# Values estimated by a neural network

Calculations on the cubic Ca(111)/rhombohedral IrF3(01-12) interface with ML-r2SCAN+rVV10 with HSE06 band edges (remark: this method failed a lab check) yield a barrier height ΦBn of 2.15 eV.